ML estimates for materials that may not exist (not simulated directly)

ML-DFT-r2SCAN run on Cr1 Ti1 W6 (P4/mmm, no. 123) finished: crystal binding energy relative to isolated atoms = 7.0 eV per atom
ML-r2SCAN shifted to the HSE06 gap run on Ba1 Ca1 Fe1 O3 (P6₃/m, no. 176) finished: index of refraction at 589 nm = 2.1
ML-DFT-r2SCAN run on RhPtCuIn (F-43m) finished: ε_2 at 1.5 eV excluding the intraband (Drude) term = 27
ML-r2SCAN+rVV10 run on C12F8CoN4 (C2/c) finished: shear wave velocity = 1.9 km s⁻¹
ML-DFT-r2SCAN run on Cr1 In3 Mn2 (Cmmm, no. 65) finished: Fermi-level spin polarization = -11 %
ML-DFT-r2SCAN run on Co1 Ni2 Sr3 (Cmcm, no. 63) finished: magnetization = 0.00 T
ML-DFT-HSE06 run on Cd1 Co1 O5 Te1 (C2/c, no. 15) finished: sub-gap reflectivity R = 0.11
ML-r2SCAN+U run on Br1 Cr2 O4 Sb1 (P2₁/c, no. 14) finished: shear wave velocity = 2.7 km s⁻¹
ML-DFT-r2SCAN run on Na1 P3 Pb3 (Pmc2₁, no. 26) finished: max. coupling kt² = 2.6 %
ML-r2SCAN+rVV10 run on Sc(0001) coating on cubic perovskite-structured KMgF₃(110) finished: interface distance d_int = 1.6 angstrom
ML-DFT-r2SCAN run on In5 Sc1 (Cmmm, no. 65) finished: 450 nm reflectance = 75 %
ML-DFT-r2SCAN run on Al6 Ba3 In11 Ir4 Y9 (I4mm, no. 107) finished: first (lowest) plasmon energy = 12 eV
ML-r2SCAN shifted to the HSE06 gap run on H8 K3 Li1 Zn2 (P1̄, no. 2) finished: η_max of an ideal 0.5 μm thick solar cell (direct transitions only) = 0 %
ML-r2SCAN+rVV10 run on Ca1 K2 S4 U1 (P2/m, no. 10) finished: energy separation between the two highest valence bands = 0.57 eV
ML-r2SCAN+U run on Mn4 O18 Pb2 Zr3 (P3̄1m, no. 162) finished: m_h* (∥ c) = 4 m0
ML-DFT-r2SCAN run on Ta15C13 (Immm) finished: volume-specific absorption cross-section σ_abs/V of a small sphere in H₂O (700–1350 nm) = 4.3 μm²/μm³